formula, space group, theory, highest infrared intensity among the vibrational modes [km/mol]
zinc scandium oxide (ZnSc2O4), Pnma, ML-r2SCAN, 1356
KAg2Be2F7, P1, ML-r2SCAN, 688
Sr3Ca3Ge2Te8, P-1, ML-r²SCAN+rVV10 and r²SCAN, 575
CaAgInF6, P42nm, ML-r2SCAN, 558
neodymium nickel oxide (Nd2NiO4), Cmce, ML-r²SCAN+U and HSE06, 1217
magnesium scandium oxide (MgSc2O4), Pnma, ML-r2SCAN, 1425
Sr3GeO4, Pmn2_1, ML-r²SCAN+rVV10 and r²SCAN, 841
SrCd2(PO4)2, R-3, ML-r2SCAN, 3563
K5Al3Pb2W3O19, P21/c, ML-r2SCAN, 2753
calcium chromium oxide (CaCr3O8), Cm, ML-PBEsol+U, 2413
NaOCN, R3m, ML-r2SCAN, 978
VSiO(CO4)2, P4/ncc, ML-r²SCAN+U and HSE06, 5075
Ca(HF2)2, Fddd, ML-r2SCAN, 4337
CuAlCr4S8, F-43m, ML-r²SCAN and PBEsol+U, 1978
Ce2Y3V6BiS24, P2_1/c, ML-r2SCAN, 1671
magnesium nickel titanium sulfide (MgNiTi2S6), I-42d, ML-r2SCAN, 2328
GeP2Se6, R3, ML-r²SCAN+rVV10 and r²SCAN, 1027
Ba3Ca9Al4O16F4, P422, ML-r2SCAN, 3635
Cs2Zn3Ge2S8, P-1, ML-r²SCAN+rVV10 and r²SCAN, 506
La2(HPO3)3, Pnma, ML-r²SCAN+rVV10 and r²SCAN, 1807
LaAsP4, P2_1/m, ML-r2SCAN, 165
Mg5Te3O14, Cmce, ML-r2SCAN, 1761
Rb6HgTe2S2, P6_3/m, ML-r²SCAN+rVV10 and r²SCAN, 406
bismuth copper indium oxide (Bi2CuInO6), R3, ML-r²SCAN+U and HSE06, 2241